# Neural-network predictions for possibly hypothetical materials (not first-principles results)

Crystal & Symmetry & Case & Method & Remark & Result \\
\hline
InAsSe$_3$ & C2/m & Mg$_\text{In}$ defect & ML-DD-RSH-CAM & further charges may be stable & transition level above valence band (0/-1) 0.2 eV \\
junction between Ga$_{0.875}$Al$_{0.125}$P and In$_{0.375}$Al$_{0.3125}$Ga$_{0.3125}$As, pseudomorphic on GaAs(001) & - & - & ML-HSE06+SOC & this method failed a lab check & electron barrier from the first layer into the second 0.0 eV \\
Pt$_8$MnLa$_3$ & R3m & - & ML-r2SCAN meta-GGA & - & estimated band gap 0.0 eV \\
cubic Sn$_2$K$_2$O$_3$ & - & - & ML-r2SCANh & without LO-TO splitting & highest zone-center phonon frequency 664 cm⁻¹ \\
crystalline Zr$_3$HfN$_4$ electrode on HfO$_2$, with 4.5 interfacial O atoms per nm² & - & - & ML-r2SCAN meta-GGA & a learned potential made the glass & unrelaxed work of separation 4.9 J/m² \\
HfTh3O8 & P-42m & - & ML-r2SCAN meta-GGA & - & bulk modulus 185 GPa \\
nickel & Fd$\bar{3}$m & dilute solid solution of copper & ML-r2SCAN meta-GGA & - & heat of solution from its element 0.2 eV \\
amorphous Al47Cr40Nb13 oxide & - & - & ML-r2SCAN+rVV10 & a learned potential made the glass & density 3.9 g/cm³ \\
K2VMnH6 & Fm-3m & (111) surface, from the bulk band edges & ML-HSE06 hybrid DFT & - & ionization potential 3.2 eV \\
amorphous Y53Co29Ba18 oxide & - & - & ML-r2SCAN with HSE06's shift & a learned potential made the glass; this method failed a lab check & estimated Tauc gap 4.1 eV \\
Ru$_2$TiSb & P4/nmm & - & ML-r2SCAN meta-GGA & - & shear modulus 52 GPa \\
Si(001) covered by ScGe, with interfacial S & - & - & ML-r2SCAN meta-GGA & - & interface energy 0.3 J/m² \\
CoTaC$_2$(100) surface & Pnma & - & ML-r2SCAN meta-GGA & - & work function 4.6 eV \\
Y solute in Ru at 600 K & - & - & ML-r2SCAN meta-GGA & - & free energy of segregation to grain boundaries -1.1 eV \\
In$_2$Sc$_2$HfN$_5$(112) surface & I4/mmm & - & ML-r2SCAN meta-GGA & - & surface energy 0.9 J/m² \\
Cu4HfTe4 & P-6m2 & - & ML-HSE06 hybrid DFT & - & electronic permittivity 10 \\